Estimates, from a fitted model

compound | ML-estimated phonon thermal conductivity [W/(m K)]
Ca3.78Y0.22Bi3, 0.89
Sn2AlCsSe6, 0.79
KZn2Ag7Ge2Te10, 0.350
Na2B3SH7, 1.91
Eu2MgAs2, 1.39
K3SiO3, 1.36
HfSc2I8, 1.04
SnSbTe3, 0.57
InMo4O8, 9.4
Eu0.96Fe4Sb11.86As0.08, 1.63
CrCuTe2, 1.30
BaAg2Te2, 0.498
HfAg2HgTe4, 0.388
O4Sb2Sn, 2.54
Nd0.91Fe3.9Ru0.1Sb11.97, 1.21